Estimated by a model fitted to DFT

At the ML-estimated HSE06 level, C-vacancy-assisted migration of C-site Mo in 3C-carborundum (2- charge state) shows a migration barrier of 4.55 eV.